compound  functional  remark  formation energy [eV/atom]
amorphous Ge25Sb14Si61  ML-r²SCAN+D3  a learned potential made the glass  -0.26